# Machine-learning estimates for known or invented materials (not first-principles results)

Fe2ZrAl [Fm-3m], neutral Fe vacancy, Fe-rich
functional: ML-DFT (r2SCAN)
energy of formation: 0.34 eV

NaSbO(SeO3)2 [Cmcm], neutral O vacancy, O-rich
functional: ML-r2SCAN+rVV10
energy of formation: 2.11 eV

orthorhombic BaZnZr2N4 [Cmcm], neutral Ba-site vacancy, μ_Ba at the Ba-rich limit
functional: ML-DFT (r2SCAN)
energy of formation: 4.42 eV

Pd5Ag2Si3 [P4/mmm], neutral Ag vacancy, Ag-rich
functional: ML-DFT (r2SCAN)
energy of formation: 0.63 eV

monoclinic Ga3AsS3 [Cm], neutral S-site vacancy, μ_S at the S-rich limit
functional: ML-DFT (r2SCAN)
energy of formation: 1.85 eV

tetragonal CaRu2Si2 [I4/mmm], neutral Si-site vacancy, μ_Si at the Si-rich limit
functional: ML-DFT (r2SCAN)
energy of formation: 4.62 eV

orthorhombic Ga4CuS3 [Cmmm], neutral Cu-site vacancy, μ_Cu at the Cu-rich limit
functional: ML-DFT (r2SCAN)
energy of formation: 0.24 eV

monoclinic Mg2NbN3 [C2/c], neutral N-site vacancy, μ_N at the N-rich limit
functional: ML-DFT (r2SCAN)
energy of formation: 3.55 eV

tetragonal Sm2ErAu3Sb4 [I-42d], neutral Sb-site vacancy, μ_Sb at the Sb-rich limit
functional: ML-DFT (r2SCAN)
energy of formation: 2.25 eV

orthorhombic Cu2Ag5Al [Pbam], neutral Cu-site vacancy, μ_Cu at the Cu-rich limit
functional: ML-DFT (r2SCAN)
energy of formation: 0.56 eV

hexagonal HfOsGe [P-62m], neutral Os-site vacancy, μ_Os at the Os-rich limit
functional: ML-DFT (r2SCAN)
energy of formation: 0.90 eV

orthorhombic Ta5Si8Ni35B9 [Pmmm], neutral B-site vacancy, μ_B at the B-rich limit
functional: ML-DFT (r2SCAN)
energy of formation: 0.67 eV